Machine-learning estimates, not calculations

Compound & Theory & Remark & Work of separation (WoS) [J/m2] \\
\hline
F-43m NiMnSb(100) on Fd-3m Ge(110) & ML-r2SCAN+rVV10 & this method failed a lab check: work of separation & 2.52 \\